Values estimated by a neural network for real and hypothetical materials

Al₂O₃-ZnO glass (molar ratio 42.9:57.1) / ML-r2SCAN+rVV10 (remark: a learned potential made the glass) / formation energy E_f: -2.6 eV/atom
ZnO-SiO₂-Ga₂O₃ glass (molar ratio 75.7:16.2:8.1) / ML-r2SCAN+rVV10 (remark: a learned potential made the glass) / formation energy E_f: -1.9 eV/atom
ZrO₂-ZnO-Nb₂O₅ glass (molar ratio 43.3:39.8:17) / ML-r2SCAN+rVV10 (remark: a learned potential made the glass) / formation energy E_f: -2.9 eV/atom
Ta₂O₅-Ga₂O₃-Y₂O₃ glass (molar ratio 85:12:3) / ML-r2SCAN+rVV10 (remark: a learned potential made the glass) / formation energy E_f: -3.0 eV/atom
Te₃₄Se₃₃Sn₂₇Si₆ glass / ML-r2SCAN+rVV10 (remark: a learned potential made the glass) / formation energy E_f: -0.2 eV/atom
Te₃₆Se₃₃As₁₆Ge₁₅ glass / ML-r2SCAN+rVV10 (remark: a learned potential made the glass) / formation energy E_f: 0.0 eV/atom
Y₂O₃-ZrO₂ glass (molar ratio 46:54) / ML-r2SCAN+rVV10 (remark: a learned potential made the glass) / formation energy E_f: -3.8 eV/atom
ZnO-GeO₂-SnO₂ glass (molar ratio 62:30:8) / ML-r2SCAN+rVV10 (remark: a learned potential made the glass) / formation energy E_f: -1.7 eV/atom